| formula | method | remark | energy of formation [eV atom⁻¹] |
|---|---|---|---|
| melt-quenched amorphous Al0.34Hf0.31Ti0.19Sr0.16O1.67 | ML-r2SCAN+rVV10 | a learned potential made the glass | -3.5 |
| amorphous Co36B38Zr26 | ML-r²SCAN | a learned potential made the glass | -0.3 |
| melt-quenched amorphous Ti0.8Zn0.16Ta0.04O1.86 | ML-r2SCAN+rVV10 | a learned potential made the glass | -3.1 |
| melt-quenched amorphous Zr0.53Si0.24N0.12H0.11 (ρ = 2.068 g/cm³) | ML-r2SCAN+rVV10 | a learned potential made the glass | -0.8 |
| amorphous As49Zn19Se32 | ML-r2SCAN+rVV10 | a learned potential made the glass | -0.2 |
| melt-quenched amorphous Pb0.59Hf0.36Si0.05O1.41 | ML-r2SCAN+rVV10 | a learned potential made the glass | -2.4 |
| a-Ta0.63Mo0.37 | ML-r²SCAN | a learned potential made the glass | 0.2 |
| melt-quenched amorphous Ga0.32Ge0.24Se0.44 | ML-r2SCAN+rVV10 | a learned potential made the glass | -0.3 |
| amorphous Ge27Ga73 | ML-r2SCAN+rVV10 | a learned potential made the glass | 0.2 |
| amorphous Ni51Te30Y19 oxide | ML-r2SCAN+rVV10 | a learned potential made the glass | -1.9 |
| melt-quenched amorphous Ge0.25As0.04Te0.28S0.43 | ML-r2SCAN+rVV10 | a learned potential made the glass | -0.1 |
| melt-quenched amorphous Si0.15C0.31O0.05H0.49 (ρ = 2.336 g/cm³) | ML-r2SCAN+rVV10 | a learned potential made the glass | -0.2 |
| amorphous Si66Zr20Fe14 oxide | ML-r2SCAN+rVV10 | a learned potential made the glass | -3.0 |
| melt-quenched amorphous B0.58Ti0.23Ta0.13Lu0.06O1.745 | ML-r2SCAN+rVV10 | a learned potential made the glass | -2.9 |
| melt-quenched amorphous silicon lanthanum boron barium oxynitride (La/(Si+La+B+Ba) = 0.22, B/(Si+La+B+Ba) = 0.1, Ba/(Si+La+B+Ba) = 0.07, N/(N+O) = 0.5) | ML-r2SCAN+rVV10 | a learned potential made the glass | -2.2 |
| melt-quenched amorphous Co0.14Si0.22C0.59N0.05 (ρ = 3.048 g/cm³) | ML-r2SCAN+rVV10 | a learned potential made the glass | 0.3 |
| melt-quenched amorphous Ti0.44Al0.34Ba0.12Zr0.1O1.71 | ML-r2SCAN+rVV10 | a learned potential made the glass | -3.4 |
| melt-quenched amorphous Al0.96H0.04 (ρ = 2.312 g/cm³) | ML-r2SCAN+rVV10 | a learned potential made the glass | 0.1 |
| glassy AlSiLiSrOx (Al:Si:Li:Sr = 55:21:17:7) | ML-r2SCAN+rVV10 | a learned potential made the glass | -3.1 |
| a-Fe0.74Nb0.09Co0.06P0.11 | ML-r²SCAN | a learned potential made the glass | 0.0 |
| melt-quenched amorphous Ga0.09Sb0.37Se0.54 | ML-r2SCAN+rVV10 | a learned potential made the glass | -0.3 |
| melt-quenched amorphous Zr0.53Ta0.31Al0.16O2.075 | ML-r2SCAN+rVV10 | a learned potential made the glass | -3.4 |
| amorphous W92Sb8 oxide | ML-r2SCAN+rVV10 | a learned potential made the glass | -2.2 |
| melt-quenched amorphous tungsten zirconium oxynitride (Zr/(W+Zr) = 0.11, N/(N+O) = 0.13) | ML-r2SCAN+rVV10 | a learned potential made the glass | -2.2 |